Q: What does ML-r2SCAN meta-GGA give for Sr10Eu7Ga2H14I14O20 [Cm, #8] (remark: without LO-TO splitting)?
A: The highest zone-center phonon is 3011 cm⁻¹.